ML estimates for materials that may not exist (not simulated directly).

Calculations on an Ir(111) coating on Sr-terminated SrHfO3(101) with ML-r2SCAN+rVV10 (remark: this method failed a lab check) yield a work of separation (WoS) of 1.0 J/m^2.
Calculations on IrRuPb2Se4 (No. 187) with ML-DFT-r2SCAN yield a formation energy of -0.3 eV/atom.
With ML-DFT-r2SCAN, we obtain for CsK2NbO4 (No. 54) an effective mass of electrons of 0.5 m₀.
Calculations on In2Te2S (No. 44) with ML-r2SCAN and r2SCAN+rVV10 yield a static dielectric constant ε0 of 12.
With an ML model of the study of a defect (r2SCAN+rVV10, against HSE06's band edges), we obtain for Al on Ga's site in Ba4Ga2Te2Se5 (P4/mbm) (remark: further charges may be stable) an E_form (mid-gap Fermi level, growth conditions favoring the defect) of -0.1 eV.
With ML-DFT-r2SCAN, we obtain for Sb in Ir at 500 K a ΔG_seg (bulk → GB) of -1.1 eV.
Calculations on the Pb2ZnMoO6(110) surface (No. 225) with an ML model of the study of adsorption in HSE06 (starting from r2SCAN+rVV10's structures) yield an energy of hydrogen adsorption with the Heyd–Scuseria–Ernzerhof (HSE06) functional of -0.5 eV.
Calculations on Rb3Zn6SbTe3S7 (No. 62) with ML-DFT-HSE06 yield a high-frequency dielectric constant ε∞ of 5.2.
With ML-r2SCAN+D3, we obtain for amorphous Si–As–Te–Se (4 at.% Si, 36 at.% As, 18 at.% Te and 42 at.% Se) (remark: a learned potential made the glass) a per-atom formation energy of 0.0 eV/atom.
With ML-r2SCAN+D3, we obtain for amorphous Sn–As–Se (42 at.% Sn, 13 at.% As and 45 at.% Se) (remark: a learned potential made the glass) a predicted Eg excluding tail states of 1.4 eV.
With ML-r2SCAN+rVV10 with HSE06 band edges, we obtain for AuI(001) on top of MgF2(100) a valence band offset (AuI relative to MgF2) of 6.2 eV.
With ML-DFT-HSE06, we obtain for Rb2CdPtCl6 (No. 1) a predicted bandgap of 3.2 eV.